{"formula": "F3I4Nb3S", "sg": "P3m1", "xc": "ML-r2SCAN+rVV10", "average electron effective mass [m0]": 3.0}
{"formula": "MoRb8S6", "sg": "C2", "xc": "ML-hybrid DFT (HSE06)", "estimated VBM–CBM gap [eV]": 1.43}
{"formula": "potassium hexahydridosilicate (K2SiH6)", "sg": "Fm-3m", "case": "(311)-oriented surface", "xc": "ML-DFT (r2SCAN)", "ionisation energy [eV]": 4.15}
{"formula": "As2Nb2P3Ta3", "sg": "R-3m", "case": "(01-12)-oriented surface", "xc": "ML-DFT (r2SCAN)", "work function Φ [eV]": 4.49}
{"formula": "Al2GaTe3", "sg": "C2/m", "case": "Sb atom occupying a Te lattice site (SbTe)", "xc": "an ML model of the study of a defect (r2SCAN+rVV10, against HSE06's band edges)", "remark": "further charges may be stable", "mid-gap defect formation energy in the most favourable chemical-potential limit [eV]": 0.47}
{"formula": "Ge5K2Sn", "sg": "I4/mcm", "case": "(332)-oriented surface", "xc": "ML-DFT (r2SCAN)", "ionisation energy [eV]": 3.42}
{"formula": "Li3Cd4VS8", "sg": "P1", "xc": "ML-DFT (r2SCAN)", "average electron effective mass [m0]": 4.2}
{"formula": "CoF2FeO8Sr6", "sg": "Pnma", "case": "(010)-oriented surface, from the bulk band edges", "xc": "ML-hybrid DFT (HSE06)", "ionisation energy [eV]": 4.03}
{"formula": "Ni4Sc11Zn9", "sg": "Cmmm", "case": "(201)-oriented surface", "xc": "ML-DFT (r2SCAN)", "surface energy σ [J m⁻²]": 1.50}
{"formula": "Cu3O14P4Pd", "sg": "P-1", "case": "(010)-oriented surface", "xc": "ML-r2SCAN+rVV10", "surface energy σ [J m⁻²]": 0.65}
{"formula": "La2PdCu3Sb4", "sg": "P-4m2", "case": "(001) surface", "xc": "ML-DFT (r2SCAN)", "work function Φ [eV]": 4.36}
{"formula": "GaN/amorphous Hf0.6Sm0.4O1.8 interface", "xc": "ML-r2SCAN with hybrid band edges", "remark": "a learned potential made the glass; this method failed a lab check; 4f levels left out", "electron injection barrier [eV]": 1.71}
{"formula": "Ba3Ca2Cu3Y14Zn8", "sg": "Immm", "xc": "ML-DFT (r2SCAN)", "modulus of rigidity (G) [GPa]": 22.4}
{"formula": "monolayer Sb2Te3 on Ta(111)", "xc": "ML-r2SCAN+rVV10", "energy per unit area to separate the interface into unrelaxed slabs [J m⁻²]": 4.90}
{"formula": "CaBiSbO6", "sg": "C2/m", "xc": "ML-DFT (r2SCAN)", "mh* [m0]": 4.9}
{"formula": "Co12Ir7La2", "sg": "P-6", "xc": "ML-DFT (r2SCAN)", "ωp [eV]": 2.43}
{"formula": "LuOBr", "sg": "P4/nmm", "xc": "ML-r2SCAN and r2SCAN+rVV10", "static εr": 12.2}
{"formula": "Al2BeTe14Y6Zn", "sg": "P-1", "xc": "ML-DFT (r2SCAN)", "r2SCAN-BTE orientationally averaged lattice thermal conductivity at 300 K in the isotopically pure limit [W/(m·K)]": 0.84}
{"formula": "MgS5Zn4", "sg": "P3m1", "case": "(10-10)-oriented surface", "xc": "ML-r2SCAN+rVV10", "surface energy σ [J m⁻²]": 0.65}
{"formula": "AlCo3In2S9Ti3", "sg": "Pnma", "case": "(101)-oriented surface, from the bulk band edges", "xc": "ML-hybrid DFT (HSE06)", "ionisation energy [eV]": 5.26}
{"formula": "O4SnZr", "sg": "I4_1/a", "case": "(001)-oriented surface, from the bulk band edges", "xc": "ML-hybrid DFT (HSE06)", "ionisation energy [eV]": 8.68}
{"formula": "single-layer BiOBr/CoSi2(111)", "xc": "ML-r2SCAN+rVV10 with HSE06 band edges", "remark": "this method failed a lab check", "ΦBn [eV]": 0.07}
{"formula": "FeNaSe2", "sg": "Fddd", "case": "(111)-oriented surface, from the bulk band edges", "xc": "ML-hybrid DFT (HSE06)", "ionisation energy [eV]": 5.68}
{"formula": "MgY/GaP(100)", "xc": "ML-r2SCAN with HSE06 band edges", "remark": "this method failed a lab check", "ΦBn [eV]": 0.87}
{"formula": "AsAu6Nb5", "sg": "Immm", "xc": "ML-DFT (r2SCAN)", "estimated VBM–CBM gap [eV]": 0.00}
{"formula": "GeLu4Te3", "sg": "Pm-3m", "xc": "ML-DFT (r2SCAN)", "bulk modulus B [GPa]": 70}
{"formula": "amorphous Ta36Si32Al24Y8 oxide", "xc": "ML-DFT (r2SCAN)", "remark": "a learned potential made the glass", "ΔEf [eV per atom]": -3.04}
{"formula": "BaFe6O12Zn2", "sg": "P-6", "xc": "ML-r2SCAN, quasi-harmonic to first order", "mean linear thermal expansion coefficient at 300 K from r2SCAN [10⁻⁶/K]": 8.3}
{"formula": "AsCsSe2", "sg": "Cc", "xc": "ML-DFT (r2SCAN)", "bulk modulus B [GPa]": 10.4}
{"formula": "LaAgAu2", "sg": "Cmcm", "xc": "ML-DFT (r2SCAN)", "ωp [eV]": 3.94}
{"formula": "HfP2Se7", "sg": "C2", "case": "(110)-oriented surface", "xc": "ML-r2SCAN+rVV10", "ionisation energy [eV]": 5.85}
{"formula": "KTaO3/PbHf0.5Ti0.5O3 on KNbO3(001)", "xc": "an ML model of a dielectric-dependent hybrid with spin–orbit coupling", "remark": "this method failed a lab check", "ΔEv (KTaO3 relative to PbHf0.5Ti0.5O3) [eV]": -1.07}